{"formula": "C18H32MnN2O8P2", "sg": "P-1", "xc": "ML-r2SCAN+rVV10", "hole mass [m_e]": 29.8}
{"formula": "palmierite-type Ba3V2O8(0001) contacted by hexagonal Zr(0001)", "xc": "ML-r2SCAN+rVV10 with HSE06 band edges", "remark": "this method failed a lab check", "electron barrier [eV]": 0.53}